Estimates for ideal, clean interfaces

| formula | theory | remark | work of separation W_sep [J/m2] |
|---|---|---|---|
| Cr(100) (Im-3m)/CuPN2(101) (I-42d) junction | ML-r2SCAN+rVV10 | this method failed a lab check: work of separation | 2.85 |